Estimates, from a fitted model

Columns: ML-estimated elastic stiffness c_12 [GPa]; ML-estimated room-temperature thermal conductivity [W/m·K]
CoMnV, 109 12
SiBr₃.₉H₀.₁, 4.36 0.8
VGe₂, 49.6 10
BaCl₀.₁Br₀.₉F, 25.4 1.3
LiSmF₄, 52 4.1
Ag₀.₉Au₀.₁, 93 290
Ru₀.₆Nb₀.₄, 196 16
ordered Cs₀.₅Rb₀.₅F, 14.2 0.9
V2.7Pt1.3, 137 11
Dy₂CF₂, 69 3.9